Values estimated by a neural network for known or invented materials (not first-principles results).

[ML-HSE] InP (F-43m), In vacancy (remark: further charges may be stable): acceptor level (0/−1) above E_v = 1.04 eV
[ML-r²SCAN+rVV10 with HSE06 band edges] Cd1 In1 P1 Se1 (R3m), Ca atom occupying an In lattice site (remark: further charges may be stable): acceptor level (0/−1) above E_v = 0.12 eV
[ML-HSE] Na1 S7 Si1 Y3 (P6_3), S on the Na site (remark: further charges may be stable): acceptor level (0/−1) above E_v = 1.44 eV
[ML-r²SCAN with HSE06 band edges] cubic diamond (C), Sn substitutional (remark: further charges may be stable): acceptor level (0/−1) above E_v = 4.04 eV
[ML-r²SCAN+rVV10 with HSE06 band edges] S5 Si2 Sr1 (R-3c), missing Sr atom (remark: further charges may be stable): acceptor level (0/−1) above E_v = 1.03 eV
[ML-HSE] SrZrF6 (Cmme), interstitial F (remark: further charges may be stable): acceptor level (0/−1) above E_v = 2.12 eV
[ML-HSE] Ag1 Bi1 Cl2 S1 (Cmcm), N atom occupying a S lattice site (remark: further charges may be stable): acceptor level (0/−1) above E_v = 0.44 eV
[ML-r²SCAN with HSE06 band edges] Al1 N3 W1 (P2_1/m), missing W atom (remark: further charges may be stable): acceptor level (0/−1) above E_v = 2.09 eV
[ML-HSE] Ge2 Se5 Sr2 (P2_1/c), missing Ge atom (remark: further charges may be stable): acceptor level (0/−1) above E_v = 1.46 eV
[ML-DD-RSH-CAM] O15H13F (Cc), Te on F's site (remark: further charges may be stable): acceptor level (0/−1) above E_v = 6.19 eV
[ML-r²SCAN with HSE06 band edges] As1 Os1 Se1 (P2_1/c), N atom occupying a Se lattice site (remark: further charges may be stable): acceptor level (0/−1) above E_v = 0.67 eV
[ML-HSE] Cl3 Nb1 S1 (P2/c), missing Nb atom (remark: further charges may be stable): acceptor level (0/−1) above E_v = 0.92 eV